Estimates, from a fitted model

For each compound: ML-estimated polycrystalline bulk modulus [GPa]; ML-estimated Young modulus [GPa]; ML-estimated volume per atom [Å³]; ML-estimated thermal conductivity κ [W/(m K)]
K0.5Cs0.5BH4 = 13.5, 16.8, 13.91, 1.85
Co2S3 = 104, 151, 14.78, 7.7
NaCl-type GdO = 151, 202, 14.74, 16.3
tetragonal NaHCl2 (space group I4/mcm) = 15.9, 21.2, 20.6, 1.94
GdMnSe3 = 63, 72, 22.7, 1.09
Tb6BN3O6 = 156, 187, 13.74, 2.65
tetragonal BaB2N2 (space group P4/mbm) = 75, 123, 14.57, 11.9
TlSb2 = 32.7, 37.3, 29.8, 5.1
Al2TmTe3 = 34.1, 49.6, 28.8, 2.03
cubic EuBr2 (space group Fm-3m) = 28.3, 32.4, 32.4, 1.08
Mg4N2.98Si0.02 = 123, 196, 12.16, 9.2
Nb2S (space group P4/nmm) = 154, 180, 17.24, 8.5
Cs2Tb2Ti2Sb2Te11 = 24.3, 34.0, 34.5, 0.443
LaDyLuNb = 49.0, 58, 28.2, 10.8
SbSe = 39.8, 45.7, 27.4, 1.03
Li4SiO4 = 87, 139, 9.21, 4.27